Crystal & Theory & Remark & Predicted optical band gap (Tauc) [eV] \\
\hline
a-Y$_{0.74}$La$_{0.18}$Al$_{0.08}$O$_{1.5}$ & ML-r2SCAN with HSE06's shift & a learned potential made the glass; this method failed a lab check & 5.27 \\
a-HfO$_2$-SrO-Nb$_2$O$_5$ (48 mol% SrO and 2 mol% Nb$_2$O$_5$, balance HfO$_2$) & ML-r2SCAN with HSE06's shift & a learned potential made the glass; this method failed a lab check & 5.05 \\
a-B$_2$O$_3$-SiO$_2$-Al$_2$O$_3$-La$_2$O$_3$ (42.5 mol% SiO$_2$, 9.4 mol% Al$_2$O$_3$ and 3.9 mol% La$_2$O$_3$, balance B$_2$O$_3$) & ML-r2SCAN with HSE06's shift & a learned potential made the glass; this method failed a lab check & 7.02 \\
a-Si$_{0.53}$B$_{0.24}$Zr$_{0.16}$Y$_{0.07}$O$_x$N$_y$ (N/(N+O) = 0.3) & ML-r2SCAN with HSE06's shift & a learned potential made the glass; this method failed a lab check & 4.24 \\
amorphous Ni61Si24Zr15 oxynitride with 47% N & ML-r2SCAN with HSE06's shift & a learned potential made the glass; this method failed a lab check & 3.22 \\
a-As$_7$Se$_{75}$Te$_{18}$ & ML-r2SCAN with HSE06's shift & a learned potential made the glass; this method failed a lab check & 1.07 \\
amorphous Ga19Ge34Sc47 & ML-r2SCAN with HSE06's shift & a learned potential made the glass; this method failed a lab check & 2.33 \\
a-Ge$_{19}$Sb$_{17}$Se$_{41}$Te$_{23}$ & ML-r2SCAN with HSE06's shift & a learned potential made the glass; this method failed a lab check & 1.08 \\
a-Hf$_{0.93}$Al$_{0.07}$O$_x$N$_y$ (N/(N+O) = 0.15) & ML-r2SCAN with HSE06's shift & a learned potential made the glass; this method failed a lab check & 4.17 \\
a-Al$_{0.95}$Si$_{0.05}$O$_{1.525}$ & ML-r2SCAN with HSE06's shift & a learned potential made the glass; this method failed a lab check & 5.60 \\
a-CaO-P$_2$O$_5$-BaO (19.9 mol% BaO and 10.5 mol% P$_2$O$_5$, balance CaO) & ML-r2SCAN with HSE06's shift & a learned potential made the glass; this method failed a lab check & 4.95 \\
amorphous Al$_2$O$_3$/GeO$_2$-doped SiO$_2$ (14.3 mol% Al$_2$O$_3$ and 6.9 mol% GeO$_2$) & ML-r2SCAN with HSE06's shift & a learned potential made the glass; this method failed a lab check & 6.00 \\
a-As$_9$Ge$_{26}$Se$_{65}$ & ML-r2SCAN with HSE06's shift & a learned potential made the glass; this method failed a lab check & 1.64 \\
amorphous La88Hf10Al2 oxide & ML-r2SCAN with HSE06's shift & a learned potential made the glass; this method failed a lab check & 5.00 \\
a-Al$_2$O$_3$-WO$_3$-SiO$_2$ (33.3 mol% Al$_2$O$_3$ and 21.3 mol% SiO$_2$, balance WO$_3$) & ML-r2SCAN with HSE06's shift & a learned potential made the glass; this method failed a lab check & 4.42 \\
a-Si$_{0.82}$Lu$_{0.11}$Ba$_{0.07}$O$_x$N$_y$ (N/(N+O) = 0.38) & ML-r2SCAN with HSE06's shift & a learned potential made the glass; this method failed a lab check & 5.02 \\
glassy ZnO/TiO2-doped SiO2 (12 mol% ZnO and 11 mol% TiO2) & ML-r2SCAN with HSE06's shift & a learned potential made the glass; this method failed a lab check & 4.78 \\
amorphous Zr72Al28 oxynitride with 71% N & ML-r2SCAN with HSE06's shift & a learned potential made the glass; this method failed a lab check & 2.93 \\
a-S$_{66}$Te$_{34}$ & ML-r2SCAN with HSE06's shift & a learned potential made the glass; this method failed a lab check & 1.10 \\
a-Ta$_{0.96}$W$_{0.04}$O$_{2.52}$ & ML-r2SCAN with HSE06's shift & a learned potential made the glass; this method failed a lab check & 4.52 \\
amorphous Si70Sr19P11 oxynitride with 45% N & ML-r2SCAN with HSE06's shift & a learned potential made the glass; this method failed a lab check & 5.15 \\
a-Ta$_2$O$_5$-TeO$_2$-SiO$_2$ (43.9 mol% Ta$_2$O$_5$ and 11.5 mol% SiO$_2$, balance TeO$_2$) & ML-r2SCAN with HSE06's shift & a learned potential made the glass; this method failed a lab check & 4.21 \\
amorphous Si56Al33Ca11 oxide & ML-r2SCAN with HSE06's shift & a learned potential made the glass; this method failed a lab check & 6.64 \\
amorphous Mg52Ir48 oxide & ML-r2SCAN with HSE06's shift & a learned potential made the glass; this method failed a lab check & 3.80 \\
a-Sn$_{0.87}$Zn$_{0.13}$O$_{1.87}$ & ML-r2SCAN with HSE06's shift & a learned potential made the glass; this method failed a lab check & 2.14 \\
a-Ge$_{0.5}$Nb$_{0.28}$Al$_{0.22}$O$_x$N$_y$ (N/(N+O) = 0.45) & ML-r2SCAN with HSE06's shift & a learned potential made the glass; this method failed a lab check & 3.26 \\
amorphous La65Ga35 oxide & ML-r2SCAN with HSE06's shift & a learned potential made the glass; this method failed a lab check & 4.83 \\
a-SiO$_2$-B$_2$O$_3$-GeO$_2$ (15.9 mol% GeO$_2$ and 13.6 mol% B$_2$O$_3$, balance SiO$_2$) & ML-r2SCAN with HSE06's shift & a learned potential made the glass; this method failed a lab check & 6.55 \\
a-Ge$_{13}$Si$_{31}$Te$_{56}$ & ML-r2SCAN with HSE06's shift & a learned potential made the glass; this method failed a lab check & 0.99 \\
amorphous Zr52Al37Hf11 oxide & ML-r2SCAN with HSE06's shift & a learned potential made the glass; this method failed a lab check & 5.31 \\
a-B$_2$O$_3$-Al$_2$O$_3$-SiO$_2$ (28.9 mol% B$_2$O$_3$ and 27.3 mol% Al$_2$O$_3$, balance SiO$_2$) & ML-r2SCAN with HSE06's shift & a learned potential made the glass; this method failed a lab check & 6.93 \\
amorphous Sb41Ge3Te56 & ML-r2SCAN with HSE06's shift & a learned potential made the glass; this method failed a lab check & 0.63 \\